Properties predicted by machine learning for real and hypothetical materials (not simulated directly):

an ML model of an optimally tuned hybrid with spin-orbit coupling gives HgCd5Te2S4 in C2 a predicted band gap Eg of 1.6 eV. ML-HSE06 hybrid DFT gives FeCrInGe in F-43m a predicted band gap Eg of 0.0 eV. ML-HSE06 hybrid DFT predicts that Ca5Pd2Po2 in I41/acd has a predicted band gap Eg of 0.3 eV. ML-HSE06 hybrid DFT gives RaSi(PO4)2 in C2/m a predicted band gap Eg of 7.3 eV.